formula & space group & theory & index of refraction for c-polarized light (589 nm) \\
\hline
Ga2 La1 O16 U4 Y1 & P$\bar{1}$ & ML-r2SCAN+U shifted to the HSE06 gap & 2.16 \\
Hg2 Mo1 O6 S1 & Pbcm & ML-r2SCAN shifted to the HSE06 gap & 2.31 \\
C2H8I3NSn & Pna21 & ML-r2SCAN shifted to the HSE06 gap & 2.15 \\
F11 K5 Sr4 Te1 & P$\bar{1}$ & ML-r2SCAN shifted to the HSE06 gap with spin–orbit coupling & 1.60 \\
Li2 Na1 Ta1 Te4 & P$\bar{4}$2m & ML-r2SCAN+rVV10 shifted to the HSE06 gap & 2.46 \\
Ba1 Ca3 F16 Ni4 & Pm & ML-r2SCAN+rVV10 shifted to the HSE06 gap & 1.55 \\
H1 I2 Sc1 & P6$_{3}$/mmc & ML-r2SCAN+rVV10 shifted to the HSE06 gap & 2.65 \\
Ge1 Na2 Ni1 O6 & R$\bar{3}$ & ML-r2SCAN+U shifted to the HSE06 gap & 2.94 \\